{"formula": "Si15H10N2O", "sg": "P-1", "xc": "ML-r2SCAN+rVV10", "E_f [eV per atom]": -0.2}